Neural-network predictions for materials that may not exist (not first-principles results).

Within ML-DFT (r2SCAN), NaSrYH6 in P-31c (temperature: 300) is found to have a direction-averaged phonon thermal conductivity of the isotopically pure crystal at 300 K from the Boltzmann transport equation with r2SCAN of 5.0 W/mK.
Within ML-DFT (r2SCAN), GaAsO4·H2O in P-1, no. 2 (at a temperature of 300 K) is found to have a κ_lat without phonon-isotope scattering of 5.3 W/mK.
O36PdSi12Ti5 in C2, no. 5 was studied in ML-DFT (r2SCAN), where its direction-averaged phonon thermal conductivity of the isotopically pure crystal at 300 K from the Boltzmann transport equation with r2SCAN equals 4.2 W/mK.
AsKNi2O7Ti in R-3, no. 148 (at a temperature of 300 K) was studied in ML-r2SCAN+U, where its κ_lat without phonon-isotope scattering equals 4.4 W/mK.
HgSe2Zn in P4122, no. 91 was studied in ML-r2SCAN+rVV10, where its direction-averaged phonon thermal conductivity of the isotopically pure crystal at 300 K from the Boltzmann transport equation with r2SCAN equals 0.84 W/mK.
Within ML-DFT (r2SCAN), Na2GeO3 in Cmc21 is found to have a direction-averaged phonon thermal conductivity of the isotopically pure crystal at 300 K from the Boltzmann transport equation with r2SCAN of 5.4 W/mK.
Cs2Nd2ZnCdS6 in Cmcm (at 300 K) was studied in ML-r2SCAN+rVV10, where its κ_lat without phonon-isotope scattering equals 1.21 W/mK.
Within ML-DFT (r2SCAN), Cu7KS4 in P1, no. 1 (at a temperature of 300 K) is found to have a κ_lat without phonon-isotope scattering of 0.61 W/mK.
PrRbS2 in R-3m, no. 166 was studied in ML-r2SCAN+rVV10, where its direction-averaged phonon thermal conductivity of the isotopically pure crystal at 300 K from the Boltzmann transport equation with r2SCAN equals 3.8 W/mK.
As4SiSnZn2 in I-4, no. 82 was studied in ML-r2SCAN+rVV10, where its direction-averaged phonon thermal conductivity of the isotopically pure crystal at 300 K from the Boltzmann transport equation with r2SCAN equals 16.5 W/mK.
Ag3B3H2O7 in Pnma, no. 62 (at a temperature of 300 K) was studied in ML-DFT (r2SCAN), where its κ_lat without phonon-isotope scattering equals 1.06 W/mK.
LaAu3Sc4O12 in Im-3 (at 300 K) was studied in ML-DFT (r2SCAN), where its κ_lat without phonon-isotope scattering equals 12.4 W/mK.
Ca3MgS4 in P-43m, no. 215 was studied in ML-DFT (r2SCAN), where its direction-averaged phonon thermal conductivity of the isotopically pure crystal at 300 K from the Boltzmann transport equation with r2SCAN equals 8.7 W/mK.
Within ML-r2SCAN+U, Y2AlVO6 in Cm (at 300 K) is found to have a κ_lat without phonon-isotope scattering of 7.1 W/mK.
Cu2O12Si4Ti in C2/m, no. 12 (at a temperature of 300 K) was studied in ML-r2SCAN+U, where its κ_lat without phonon-isotope scattering equals 3.8 W/mK.
AlMgNaP2 in P-1, no. 2 (temperature: 300) was studied in ML-r2SCAN+rVV10, where its direction-averaged phonon thermal conductivity of the isotopically pure crystal at 300 K from the Boltzmann transport equation with r2SCAN equals 2.30 W/mK.